{"formula": "amorphous W41Al26Zr33", "xc": "ML-DFT-r2SCAN", "remark": "a learned potential made the glass; the modulus is about 15% above a fully relaxed glass's", "Young's modulus [GPa]": 136}
{"formula": "amorphous Ni46Zr45Pb9 oxide", "xc": "ML-r2SCAN+rVV10", "remark": "a learned potential made the glass", "Young's modulus [GPa]": 110}
{"formula": "amorphous Zr92Zn8 oxide", "xc": "ML-r2SCAN+rVV10", "remark": "a learned potential made the glass", "Young's modulus [GPa]": 138}
{"formula": "melt-quenched amorphous Hf0.69Ti0.31O1.556N0.296", "xc": "ML-r2SCAN+rVV10", "remark": "a learned potential made the glass", "Young's modulus [GPa]": 152}